| Crystal | Symmetry | Case | Functional | Remark | Result |
|---|---|---|---|---|---|
| Al3Sc2La | #12 | (11-3) face | an ML model of the study of adsorption in HSE06 (starting from r2SCAN's structures) | - | ΔE_ads(OH) at the HSE06 level -2.21 eV |
| amorphous Sb37Te63 | - | - | ML-r2SCAN+D3 | a learned potential made the glass | E_form 0.00 eV/atom |
| hafnium oxide–crystalline WZrC2 interface | - | - | ML-DFT (r2SCAN) | a learned potential made the glass | rigid work of separation 1.85 J/m2 |
| Ba0.5Sr0.5HfO3/LaGa0.25Sc0.75O3 heterojunction on a (001) SrZrO3 substrate | - | - | an ML model of a dielectric-dependent hybrid+SOC | this method failed a lab check | hole barrier from Ba0.5Sr0.5HfO3 into LaGa0.25Sc0.75O3 -0.50 eV |